Machine-learning estimates, not calculations

compound; functional; remark; separation work [J/m²]
AgCd2GaS4(010) (Pmn21) with a Pd3Te2(110) (Cmcm) overlayer; ML-r²SCAN+rVV10; this method failed a lab check: work of separation; 0.97
KAgO(101) (I4/mmm) with a Pd2B(110) (Pnnm) overlayer; ML-r²SCAN+rVV10; this method failed a lab check: work of separation; 1.36
tin niobate (001) (C2/c) with a V6Si5(110) (Ibam) overlayer; ML-r²SCAN+rVV10; this method failed a lab check: work of separation; 1.73
P-3m1 Sb2Te(0001) on I41/amd YSi2(103); ML-r²SCAN+rVV10; -; 0.6
barium peroxide (001) (I4/mmm) with a niobium phosphide (103) (I41md) overlayer; ML-r²SCAN+rVV10; this method failed a lab check: work of separation; 0.66
I-42m Cu2ZnSiTe4(001) on Fd-3m Ge(110); ML-r²SCAN+rVV10; -; 0.84
rhenium(0001) (P63/mmc) with a copper dialuminide (211) (I4/mcm) overlayer; ML-r²SCAN+rVV10; -; 4.23
lead(100) (Fm-3m) with an YCu5(10-10) (P6/mmm) overlayer; ML-r²SCAN+rVV10; -; 1.7